* tetragonal Pd₂Ru₃Fe₃ (No. 123): ML-r2SCAN estimated band gap 0.00 eV
* CaYMn4Ge2N2 (P2/m): ML-r2SCAN estimated band gap 0.00 eV
* trigonal Sn₇La₁₀ (No. 162): ML-r2SCAN energy of formation -0.87 eV/atom
* cubic Co₄OC₃ (No. 221), pair of C_O and O_C antisite defects, charge: 0: ML-r2SCAN energy to exchange two nearby atoms 0.77 eV
* Cd3BeTe4 (P-43m), interstitial Al, in the growth that favours it most: ML-r2SCAN+rVV10 with HSE06 band edges (remark: further charges may be stable) formation energy with Fermi level in mid gap 2.44 eV
* (100) tetragonal Al₄Ga₂PtLa surface (No. 123): ML-r2SCAN work function 4.27 eV
* monoclinic Pt₂IrBa₈ (No. 12): ML-r2SCAN shear modulus 6.4 GPa
* P63/mcm Sc5Si3(10-10) on P42/mnm GeO2(110), fit 2: ML-r2SCAN+rVV10 (remark: this method failed a lab check) work of separation 3.19 J/m²